Estimates, from a fitted model

Columns: ML-estimated Debye temperature [K]; ML-estimated melting point [kelvins]; ML-estimated heat conductivity [W m⁻¹ K⁻¹]; ML-estimated formation enthalpy [eV/atom]
TiRe4Si3AgO13: 420 1491 2.8 -2.1
CrB2Ir2: 320 1772 11 -0.32
lanthanum magnesium copper oxide LaMg4Cu3O12: 590 1497 4.4 -1.9
gadolinium cobalt silicide GdCo5Si3: 470 1759 15 -0.59
Nd-Bi compound NdBi2: 160 1370 12 -0.79
Cu4Ge3Sb5: 260 736 17 0.00
cadmium nitride Cd3N2 (I41/acd): 280 1202 6.0 0.25
TbGd3Al2Sn3Ge5: 250 1265 12 -0.62
SNb2: 370 2034 7.4 -0.75
Si0.13Ge0.87: 380 1026 13 -0.03
Ba-Bi compound BaBi2: 140 1126 6.3 -0.76
Er2B5Os3: 380 2368 14 -0.57
titanium scandium aluminum carbide TiScAlC: 610 2001 26 -0.69
SiTe3Pd: 180 937 1.8 -0.27
MnP0.3Sb0.7: 290 1204 7.7 -0.31
dysprosium palladium oxide DyPd2O2: 290 1845 19 -2.0